# ML estimates for materials that may not exist (not calculations)

compound	symmetry	functional	spin-splitting energy ΔE (CB) [meV]
monoclinic ZnSiTe	P2₁/c	ML-r²SCAN + spin-orbit coupling	0.0
tetragonal Sr₈Hf₃Ge₅O₂₄	P4/m	ML-r²SCAN + spin-orbit coupling	0.0
SrHf2O5	Fd-3	ML-r²SCAN + spin-orbit coupling	0.0
triclinic Zn₄H₈Li₂N₈O₁₀	P1̄	ML-r²SCAN + spin-orbit coupling	0.0
rhombohedral Ba₉SrCe₃Mg₂Te₁₈	R3̄c	ML-r²SCAN + spin-orbit coupling	0.0
cubic strontium indium sulfide	Fd3̄m	ML-r²SCAN + spin-orbit coupling	0.0
SrMg2Si2O7	Cmcm	ML-r²SCAN + spin-orbit coupling	0.0
monoclinic silver hexafluorogermanate	P2₁/c	ML-r²SCAN + spin-orbit coupling	0.0